# Approximate values from a learned model

- MnFeCo13Cu3Ir2 (Cm, monoclinic): ML-r2SCAN shear modulus 86 GPa
- Co2CuBiF6 (C2/m, monoclinic): ML-r2SCAN+U predicted band gap 1.4 eV
- Na2HgPd (F-43m, cubic): ML-r2SCAN shear modulus 13 GPa
- a-Si20.8Y11.5Al3.6O64.2: ML-HSE06 (remark: a learned potential made the glass) predicted gap with tail states 5.8 eV
- Au3Re–a-HfO2 interface: ML-r2SCAN (remark: a learned potential made the glass) unrelaxed work of separation 0.7 J/m²
- amorphous Sb17Ge5Y5Te73: ML-r2SCAN+D3 (remark: a learned potential made the glass) formation energy 0.0 eV/atom
- Fdd2 Sr3As4(010) on Fd-3m Si(110), fit 3: ML-r2SCAN+rVV10 (remark: this method failed a lab check) work of separation 1.3 J/m²
- Ho14CoTe7C8 (R-3m, rhombohedral): ML-r2SCAN, quasi-harmonic to first order mean linear thermal expansion at 300 K by r2SCAN 10 10⁻⁶/K